Values estimated by a neural network for known or invented materials.

We ran ML-r²SCAN+rVV10 on amorphous Zn66Ca34 oxide (remark: a learned potential made the glass) and found that its mass per unit volume is 4.55 g cm⁻³.
We ran ML-DFT (r2SCAN) on amorphous SiO2/HfO2 with an oxide layer of 75% Sr and 25% Ta (remark: a learned potential made the glass; this method failed a lab check; the HfO2 is largely crystalline) and found that its Vt shift is -0.932 V.
We ran ML-rev-vdW-DF2 on Nd4N2Cl3 (P-3m1) and found that its E_form is -1.96 eV per atom.
When orthorhombic potassium hydride (KH) (Pnma) is calculated with ML-r²SCAN, quasi-harmonic to first order, the direction-averaged linear expansion coefficient αL(300 K) computed with the r2SCAN functional is 31.4 10⁻⁶/K.
When a-Ti0.43Ge0.32As0.25 is calculated with ML-r²SCAN+rVV10 (remark: a learned potential made the glass), the mass per unit volume is 5.45 g cm⁻³.
When rhombohedral Sc-Zr-Cu compound Sc2ZrCu9 (R-3m) is calculated with ML-DFT (r2SCAN), the estimated energy band gap is 0.00 eV.
We ran ML-r²SCAN with HSE06 band edges on substitutional S on the F site in rhombohedral F6GeSr (R-3m) (remark: further charges may be stable) and found that its acceptor ionization energy (0/1−) is 5.17 eV.
When In0.1875Ga0.8125Sb/In0.25Al0.75As on InP(001) is calculated with ML-HSE06 + SOC (remark: this method failed a lab check), the conduction band offset Ec(second layer) − Ec(first layer) is 0.05 eV.